compound & space group & case & method & remark & result \\
\hline
amorphous Li95Zr5 oxynitride with 23% N & - & - & ML-r2SCAN+rVV10 & a learned potential made the glass & modulus of elasticity 73 GPa \\
ZnSc$_4$N$_3$(10$\bar{1}$0) & P6$_3$/mmc, No. 194 & - & ML-DFT (LDA) & - & specific surface energy 1.51 J/m^2 \\
NaPb2AcSnSe5 & R3m & - & ML-DFT-r2SCAN & - & predicted energy band gap 1.14 eV \\
K$_2$Hg$_2$CdS$_4$ & Pbcn, No. 60 & - & ML-r2SCAN+rVV10 & - & predicted energy band gap 2.27 eV \\
AgCr4InSe8 & F-43m & - & ML-DFT-r2SCAN & - & electron effective mass 0.180 m₀ \\
GaAs with an a-Ga$_{0.7}$Zr$_{0.3}$O$_{1.65}$ overlayer & - & - & ML-r2SCAN with hybrid band edges & a learned potential made the glass; this method failed a lab check & electron injection barrier 0.64 eV \\
Y$_2$Mg$_3$Zr$_5$MoC$_3$(201) & C2, No. 5 & - & ML-DFT-r2SCAN & - & ΔE$_{ads}$(H$_2$O) at the r²SCAN level -1.19 eV \\
Cd(0001) contact to monolayer arsenene & - & - & ML-r2SCAN+rVV10 with HSE06 band edges & this method failed a lab check & E$_c$ − E$_F$ at the interface 0.49 eV \\
AlVAgAsSe$_2$ & P$\bar{1}$, No. 2 & strontium-on-silver substitution, in the growth that favours it most & ML-r2SCAN with HSE06 band edges & further charges may be stable & ΔH$_f$ (E$_F$ = E$_{VBM}$ + E$_g$/2) 1.79 eV \\
Ca$_3$NbO$_6$ & R$\bar{3}$, No. 148 & - & ML-DFT-PBEsol & - & formation enthalpy -2.82 eV atom⁻¹ \\
Ga$_3$ON$_2$(011) & Immm, No. 71 & - & ML-RPBE & - & oxygen adsorption energy calculated with the RPBE functional 1.30 eV \\
Ni$_5$SiO$_4$(BO$_3$)$_2$ & Pnma, No. 62 & - & ML-r2SCAN+U & - & shear modulus 89 GPa \\
silver aluminum oxide (AgAlO$_2$) & P6$_3$/mmc, No. 194 & beryllium-on-aluminum substitution & ML-r2SCAN with HSE06 band edges & further charges may be stable & charge-state transition level (-1/0) referenced to the VBM 0.52 eV \\
YB$_4$(110) (P4/mbm) deposited on Cu$_2$SiSe$_3$(010) (Cc) & - & - & ML-r2SCAN+rVV10 with HSE06 band edges & this method failed a lab check & E$_c$ − E$_F$ at the interface 0.61 eV \\
Cd(0001) contact to monolayer SnS & - & - & ML-r2SCAN+rVV10 & - & work per unit area to rigidly separate the interface 0.52 J/m^2 \\
amorphous Si68B18Li14 oxynitride with 45% N & - & - & ML-r2SCAN with HSE06's shift & a learned potential made the glass; this method failed a lab check & predicted E$_g$ (Tauc) 5.27 eV \\
Ba$_3$LaAlTiO$_8$(010) & Pc, No. 7 & - & ML-DFT-PBEsol & - & IP 4.47 eV \\
glassy Se$_{0.44}$Te$_{0.23}$As$_{0.18}$Si$_{0.15}$ & - & - & an ML model of a learned potential & - & mass per unit volume 4.10 g/cc \\
Sb$_2$Se$_3$(100) (Pnma) with an AlInAs$_2$(100) (P$\bar{4}$m2) [zincblende (110)] overlayer & - & - & ML-r2SCAN+rVV10 with HSE06 band edges & - & valence band offset (film relative to the substrate) 0.55 eV \\
Tl$_2$HgSe$_2$ & Pbam, No. 55 & - & ML-DFT-r2SCAN & - & shear modulus 7.1 GPa \\
Mg3HgSe4 & P-43m & N on Se's site & ML-r2SCAN+rVV10 with HSE06 band edges & further charges may be stable & charge-state transition level (-1/0) referenced to the VBM 0.62 eV \\
Pd(111)/VSi-ended V$_3$Si(001) & - & - & ML-r2SCAN+rVV10 & this method failed a lab check & ideal work of separation (W$_{sep}$) 4.84 J/m^2 \\
Pnna BiTaO4(010) on Pm-3m SrMnO3(100) & - & - & ML-r2SCAN+rVV10 with HSE06 band edges & - & valence band offset (film relative to the substrate) -0.40 eV \\
Si0.0625Ge0.9375/Al0.5625Ga0.4375As0.9375P0.0625 on In0.1875Al0.25Ga0.5625As0.4375P0.5625(001) & - & - & ML-HSE06 + SOC & this method failed a lab check & conduction band offset (second layer relative to the first layer) 0.16 eV \\